Surrogate-model predictions

Compound; Method; Remark; Work of separation [J/m²]
tetragonal AgYTe2(001) on top of orthorhombic Y3TaO7(010); surrogate r2SCAN+rVV10; -; 1.2
hexagonal Be(0001) on top of trigonal ZrTe2(0001); surrogate r2SCAN+rVV10; -; 0.4
orthorhombic PbBr2(001) on top of cubic CdTe(111)A; surrogate r2SCAN+rVV10; -; 0.3
tetragonal SnO2(110) on top of cubic BP(110); surrogate r2SCAN+rVV10; -; 1.5
orthorhombic RbO(011) on top of tetragonal MgF2(100); surrogate r2SCAN+rVV10; -; 0.3
cubic ZrMo2(110) on top of cubic Rh(111); surrogate r2SCAN+rVV10; -; 5.4
cubic NdB6(111) on top of cubic ScAl3(110); surrogate r2SCAN+rVV10; -; 1.8
tetragonal Ba2TiSi2O8(110) on top of orthorhombic CaBr2(110); surrogate r2SCAN+rVV10; -; 0.9
Fm-3m LaSe(100) on Fm-3m ThN(111); surrogate r2SCAN+rVV10; -; 1.6
hexagonal Hf2S(0001) on top of hexagonal TlInS2(0001); surrogate r2SCAN+rVV10; this method failed a lab check: work of separation; 0.8
tetragonal NbIr(110) on top of rhombohedral SrUO4(01-12); surrogate r2SCAN+rVV10; this method failed a lab check: work of separation; 2.3
tetragonal Ba2Nb5O9(001) on top of rhombohedral InSe(0001); surrogate r2SCAN+rVV10; this method failed a lab check: work of separation; 0.8